Estimates, from a fitted model

# ML-estimated stiffness coefficient C11 [GPa]; ML-estimated formation enthalpy [eV/atom]
AgScCs2Cl6 47 -2.13
Yb2Dy18Bi2Mo3Au2 90 -0.39
VTaAl 280 -0.24
Fe0.4Mn0.6 170 -0.04
Re3P7 360 -0.47
Zr0.7Nb0.3B2 583 -1.00
HoSb12Ru4 180 -0.34
Hg0.96Ba0.04O 120 -0.57
Li2SBr6 [Fm-3m] 26 -0.80
Ti10Lu6Sr2O31 310 -3.53
Si0.16Ag0.84 140 0.04
SnMo2Se8 50 -0.34
CoRb3Br5 24 -1.62
Ta0.04Hf0.96C0.94 509 -1.09
Gd0.48La0.52MnAsO 140 -2.06
EuTi0.57Ta0.43O3 290 -3.40
AsO3Tl3 42 -1.00
TlBrO3 51 -0.34
TaMoHf 260 -0.15
SnCd2 67 -0.01
MnRuGe 250 -0.29
K2SiBr6 19 -1.44
Co0.93Fe0.07 250 -0.01
TeSe2 28 -0.03
HfO 400 -2.80
Pt0.73Rh0.27 340 0.02
Fe0.15Co0.85 250 -0.04
rhombohedral Zn2SiS4 [R-3] 80 -0.97
Ga2KBr7 20 -1.27
Sb7Cl3 47 -0.34
GaRuCo2 260 -0.21
GaNaSe2 58 -1.02